Estimated by a model fitted to DFT

HfO2, 0 state of the Pd interstitial, polar orthorhombic by ML-predicted r2SCAN → migration barrier 1.22 eV
Cu (Fm-3m), Cu-site I with an adjacent Cu vacancy, fcc by ML-r2SCAN → migration barrier 0.85 eV
Sc2O3, As(i), q = +1, bixbyite by ML-estimated r2SCAN → migration enthalpy 1.26 eV
Y2O3, Cl in interstitial configuration in the +1 charge state, bixbyite by estimated HSE06 → kinetic barrier to long-range diffusion 1.66 eV
SnO (P4/nmm), Ta in interstitial configuration with charge 0, tetragonal by ML-predicted r2SCAN → long-range migration barrier 1.05 eV
cuprite Cu2O, vanadium hopping between interstitial positions, net charge 0 by surrogate HSE06 → migration barrier 0.68 eV
ZnSe (F-43m), In migration by the vacancy mechanism, zinc-blende, on Zn's site, paired with a vacancy of Zn, charge -1 by ML-estimated r2SCAN → long-range migration barrier 1.58 eV
YOF, +1 state of the Pt interstitial, rhombohedral by ML-estimated HSE06 → diffusion barrier 1.29 eV